# Values estimated by a neural network for possibly hypothetical materials (not first-principles results)

Task: estimate the ML-GW (G0W0@r2SCAN) result for dithallium oxide [Fd-3m].
Answer: predicted band gap 1.12 eV